Estimated by a model fitted to DFT

We ran ML-HSE06 hybrid DFT on the C_O-W_Hf complex in monoclinic hafnium dioxide in P2₁/c (remark: shallow levels aren't counted) and found that its (2−/1−) CTL above the VBM is 4.77 eV.